Rough figures, taken from calculations and perturbed at random.

In approximate HSE06 hybrid DFT, the (3−/4−) charge transition level above the VBM associated with a defect pair of a substitutional Be impurity at the Si site and a substitutional Be impurity at the Si site (Be_Si–Be_Si) in 4H-silicon carbide (remark: Be_Si–Be_Si(-4) may not be converged; Be_Si–Be_Si can rearrange into a lower defect) is 2.31 eV.
The predicted band offset VBM(WSe2) − VBM(Si0.8Sc0.2O1.63N0.18) for amorphous Si0.8Sc0.2O1.63N0.18 on monolayer WSe2 (remark: a learned potential made the glass; this method failed its lab check), using approximate r²SCAN with hybrid band edges, is about 4.10 eV.
Within the approximate r²SCAN+rVV10 with HSE06 band edges approximation, the band offset VBM(SnS2) − VBM(BaTiF6) for SnS2(0001) on a BaTiF6(11-20) substrate takes the value 3.26 eV.
Question: For a defect pair of a substitutional Hf impurity at the Zr site and a substitutional N impurity at the O site (Hf_Zr–N_O) in m-zirconia, what is the metastable (4+/3+) charge transition level below the CBM in approximate HSE06 hybrid DFT? Answer: 3.53 eV.
For the vacancy–solute binding energy (positive values indicate attraction) for the Pd–vacancy pair moving on the Rh sublattice in fcc rhodium, the approximate r2SCAN meta-GGA value is about 0.06 eV.
In the case of the P–vacancy pair moving on the Si sublattice in 3C-silicon carbide (q = +1) (remark: In r2SCAN the search met a form with two or more host atoms on other elements' sites, 3.4 eV under the path's top; The program warned of excitonic_instability at the lowest form or on the highest hop, so an electronic state may not be the lowest; At the highest saddle the closed shell isn't the lowest electronic state; If the spin changes on the way, to 2 unpaired electrons, the barrier in r2SCAN could be as low as 5.68 eV; If the spin changes on the way, to 2 unpaired electrons, the barrier in HSE06 could be as low as 6.40 eV), the energy of the highest saddle point for an impurity jump from approximate r2SCAN meta-GGA is about 5.8 eV.
Applied to In0.1875Al0.8125As0.5625Sb0.4375/Al0.0625Ga0.9375As0.75Sb0.25 on InP(001), approximate HSE06 + SOC gives the band offset CBM(Al0.0625Ga0.9375As0.75Sb0.25) − CBM(In0.1875Al0.8125As0.5625Sb0.4375) as about -0.68 eV.
If you need the (+/0) charge transition level below the CBM for a defect pair of a Sn vacancy defect and interstitial H (Vac_Sn–H_i) in cassiterite (tin dioxide) (remark: v_Sn–H_i(+1) can rearrange into a lower defect; the host may rearrange around v_Sn–H_i(+1); the host may rearrange around v_Sn–H_i(0); v_Sn–H_i can rearrange into a lower defect), approximate HSE06 hybrid DFT gives about 1.45 eV.
Approximate r2SCAN meta-GGA | a defect pair of a substitutional Mg impurity at the Hf site and a substitutional Ta impurity at the Hf site (Mg_Hf–Ta_Hf) in monoclinic hafnium oxide (remark: the host may rearrange around Mg_Hf–Ta_Hf(+1)) | (+/−) charge transition level above the VBM | about 0.34 eV
In the case of the In0.5Al0.5P/In0.5Ga0.5P(001) heterojunction with an interfacial F interstitial (1.55×10¹⁴ per cm²), the segregation energy from bulk In0.5Al0.5P from approximate HSE06 hybrid DFT is about 0.0 eV.
For As substituting for N at the In0.25Ga0.75N/GaN(0001) heterointerface (0.71×10¹⁴ per cm²), the approximate r2SCAN meta-GGA band offset shift (In0.25Ga0.75N − GaN) is -0.06 eV.
Modelling a defect pair of a substitutional Ga impurity at the Sn site and a substitutional K impurity at the Sn site (Ga_Sn–K_Sn) in alpha-tin monoxide with approximate HSE06 hybrid DFT, one finds that the pair binding energy (neutral defects, positive = bound) is -0.06 eV.
Applied to interstitial Ar diffusion in diamond-cubic silicon (q = 0), approximate r2SCAN meta-GGA gives the three-dimensional migration energy as about 1.22 eV.
The approximate r2SCAN meta-GGA number for the (2+/0) charge transition level above the VBM of Nb on Hf's site next to interstitial N in monoclinic HfO2 (P21/c) (remark: Nb_Hf–N_i can rearrange into a lower defect) is about 1.6 eV.
Based on approximate r2SCAN meta-GGA, the work per unit area to separate the interface without relaxation for the a-ZrO2/Ta3W interface (remark: a learned potential made the glass) is estimated at 3.6 J/m^2.
